# A fitted model's guesses for materials that may not exist (not first-principles results)

When β-Al0.25In0.25Ga1.5O3/β-InGaO3 on β-Ga2O3(001) is calculated with an ML model of a dielectric-dependent hybrid with spin–orbit coupling (remark: this method failed a lab check), the ΔEc (β-InGaO3 relative to β-Al0.25In0.25Ga1.5O3) is -0.6 eV.
When Sb2Te3 monolayer contacted by CoSi2(111) is calculated with ML-r2SCAN+rVV10 with HSE06 band edges (remark: this method failed a lab check), the n-type SBH is 0.0 eV.
We ran ML-HSE on Mn on Sn's site in SnSe2 [P63mc] (remark: further charges may be stable) and found that its acceptor level (−/0) above Ev is 0.9 eV.
When Na2Sc5Cu3BiSb2 [P4/mmm] is calculated with ML-r²SCAN, the shear modulus of elasticity is 30 GPa.
When glassy Ge–As–S (4 at.% Ge, 11 at.% As and 85 at.% S) is calculated with ML-r2SCAN+rVV10 (remark: a learned potential made the glass), the density ρ is 2.3 g cm⁻³.
We ran ML-r²SCAN on Co2AlTi2Th4C4 [I-4m2] and found that its shear modulus of elasticity is 58 GPa.
We ran ML-HSE on Ba5KSiAsO2 [Pmc21] and found that its estimated band gap is 0.6 eV.
When amorphous Fe73W15Ga12 is calculated with ML-r²SCAN (remark: a learned potential made the glass), the formation energy E_f is 0.2 eV atom⁻¹.
When the InAs/In0.75Al0.25As0.9375P0.0625 interface on a (001) GaAs substrate is calculated with ML-HSE06 with spin–orbit coupling (remark: this method failed a lab check), the ΔEv (InAs relative to In0.75Al0.25As0.9375P0.0625) is 0.2 eV.
We ran ML-r2SCAN+rVV10 with HSE06 band edges on KF(100) on top of SrCN2(11-20) and found that its ΔEv (KF relative to SrCN2) is -4.0 eV.
We ran ML-r2SCAN+rVV10 on glassy La-Si-O-N (cation ratio La:Si = 88:12, N/(N+O) = 0.11) (remark: a learned potential made the glass) and found that its Young's modulus E is 78 GPa.
When amorphous Ti0.6Al0.4O1.54N0.17 on 4H-SiC is calculated with ML-r2SCAN with hybrid band edges (remark: a learned potential made the glass; this method failed a lab check), the electron barrier height is -0.3 eV.